Machine-learning estimates, not calculations

[ML-r2SCAN+rVV10] pyrite-type copper disulfide (110) on bcc sodium(110): work per unit area to separate the interface into two free surfaces = 1.8 J/m²
[ML-r2SCAN+rVV10] monoclinic bismuth dioxide (111) on monoclinic scandium tantalate (110): work per unit area to separate the interface into two free surfaces = 1.3 J/m²
[ML-r2SCAN+rVV10] cubic scandium antimonide (100) on hexagonal barium nickelate (112̄0) (remark: this method failed a lab check: work of separation): work per unit area to separate the interface into two free surfaces = 1.7 J/m²
[ML-r2SCAN+rVV10] hexagonal titanium monoselenide (101̄0) on L21 Co₂FeAl(111): work per unit area to separate the interface into two free surfaces = 2.8 J/m²
[ML-r2SCAN+rVV10] I4/mcm Co2B(211) on Fm-3m YH2(111): work per unit area to separate the interface into two free surfaces = 2.6 J/m²
[ML-r2SCAN+rVV10] hexagonal zinc(0001) on rhombohedral RbDyS₂(101̄1) (remark: this method failed a lab check: work of separation): work per unit area to separate the interface into two free surfaces = 0.6 J/m²
[ML-r2SCAN+rVV10] WC-type molybdenum phosphide (101̄1) on cubic BaNbO₃(100): work per unit area to separate the interface into two free surfaces = 2.3 J/m²
[ML-r2SCAN+rVV10] ruthenium(0001)–lanthanum gallate (010) (orthorhombic perovskite type) interface (remark: this method failed a lab check: a work of adhesion's change between two substrates): reversible work per unit area to separate the interface into two free surfaces = 2.2 J/m²
[ML-r2SCAN+rVV10] rhombohedral sodium bifluoride (011̄2) on cubic boron arsenide (110): work per unit area to separate the interface into two free surfaces = 0.7 J/m²
[ML-r2SCAN+rVV10] tetragonal iron palladium (001) on rhombohedral B₁₃C₂(0001): work per unit area to separate the interface into two free surfaces = 4.5 J/m²
[ML-r2SCAN+rVV10] R-3m Bi(01-12) on Pnna GeAsSe(001) (remark: this method failed a lab check: work of separation): work per unit area to separate the interface into two free surfaces = 0.3 J/m²
[ML-r2SCAN+rVV10] α2-Ti₃Al(0001) on cubic magnesium ditelluride (100) (remark: this method failed a lab check: work of separation): work per unit area to separate the interface into two free surfaces = 2.2 J/m²
[ML-r2SCAN+rVV10] sodalite-type tetracalcium trialuminate (100) on rhombohedral Ba₂BiSbO₆(011̄2): work per unit area to separate the interface into two free surfaces = 1.1 J/m²
[ML-r2SCAN+rVV10] tetragonal tin monoxide (001) on orthorhombic Cd₂GeAs₄(001): work per unit area to separate the interface into two free surfaces = 0.3 J/m²
[ML-r2SCAN+rVV10] rhombohedral trinickel diselenide (011̄2) on tetragonal niobium phosphide (001): work per unit area to separate the interface into two free surfaces = 2.8 J/m²
[ML-r2SCAN+rVV10] hexagonal niobium gallium carbide (0001) on rhombohedral diyttrium carbide (101̄4): work per unit area to separate the interface into two free surfaces = 3.1 J/m²